Throughout this document, values are a machine-learned model's estimates of what the named functional would produce, not calculations or measurements. Some random noise has been added.

Note that the estimated HSE06 hybrid DFT binding energy of the added interstitial for the defect in Si made by adding the Cu interstitial to a dopant-vacancy complex of composition As4V (remark: all defects neutral) is 3.26 eV.
For the binding energy of the added interstitial of germanium containing the Pt interstitial attached to a dopant-vacancy complex of composition BeV (remark: all defects neutral), estimated HSE06 hybrid DFT yields 4.17 eV.
With the estimated HSE06 hybrid DFT functional, the association energy for neutral defects (> 0 is attractive) for substitutional La adjacent to interstitial Ti in Ge (germanium) works out to 2.25 eV.
Evaluating the total binding energy (neutral cluster relative to all its separate neutral parts, positive if bound) for the CAl2V cluster in diamond-cubic Ge with estimated HSE06 hybrid DFT gives 0.79 eV.
Property: Eb for neutral pair from neutral constituents (positive = bound); system: substitutional Ba next to a C interstitial in Ge; estimated HSE06 hybrid DFT value: 1.73 eV.
For the pairing energy (neutral pair from neutral constituents, positive = bound) for a defect pair of substitutional In and Cl in an interstitial position in diamond cubic Si (Fd-3m, No. 227), the estimated HSE06 hybrid DFT value is about 0.6 eV.
The short answer is that the estimated HSE06 hybrid DFT total cluster binding energy for a vacant site bordered by one P and three Bi in substitutional positions in Si (silicon) (remark: all defects neutral) is 7.3 eV.
For a complex of interstitial Pd and a Bi-on-Ge substitution in zinc-blende Si₀.₅Ge₀.₅ (alloy in an ordered configuration), the estimated HSE06 hybrid DFT binding energy (positive if they attract) (between neutral defects) is 0.58 eV.
[estimated HSE06 hybrid DFT] The binding energy (positive if they attract) (between neutral defects) for the titanium-copper pair (Ti_i–Cu_Ge) in diamond-cubic germanium (No. 227) is about 2.34 eV.
We report the estimated HSE06 hybrid DFT complex binding energy (neutral pair from neutral constituents, positive if bound) for Au_i–H_i in diamond-cubic germanium as about 1.2 eV.
Estimated HSE06 hybrid DFT predicts the E_bind (neutral pair from neutral constituents, > 0 is attractive) for Nb on Si's site next to S on Si's site in diamond cubic Si (Fd-3m) to be 2.0 eV.
As for the Cr_i–Re_Ge pair in zinc-blende SiGe (an ordered alloy), the E_b for neutral pair from neutral constituents (> 0 is attractive) with estimated HSE06 hybrid DFT comes out at 1.9 eV.
The estimated HSE06 hybrid DFT functional places the binding energy (positive if they attract) (between neutral defects) for a defect pair of W substituting for Si and vanadium substituting for Ge in zinc-blende SiGe (F-43m, chemically ordered alloy) at 2.1 eV.
The estimated HSE06 hybrid DFT result for the binding energy (positive if they attract) (between neutral defects) of Mg substituting for Si next to F at an interstitial site in zinc-blende Si0.5Ge0.5 (F-43m, ordered mixed crystal) is 1.1 eV.
With the estimated HSE06 hybrid DFT functional, the binding energy (positive if they attract) (between neutral defects) for the nickel–palladium complex (Ni_{Si}–Pd_{Si}) in Si-I works out to 0.9 eV.
For Ta at an interstitial site held at a monovacancy with one S substituted in its first shell in diamond-cubic germanium (Fd-3m, #227), the estimated HSE06 hybrid DFT interstitial binding energy (relative to the existing neutral cluster and a distant neutral interstitial, positive if bound) is 2.8 eV.
Estimated binding energy Eb (neutral pair from neutral constituents, isolated defects minus complex) for a gallium dopant on a silicon site next to a lithium dopant on a germanium site (GaSi–LiGe) in zinc blende SiGe (an ordered alloy) (estimated HSE06 hybrid DFT): about 0.99 eV.
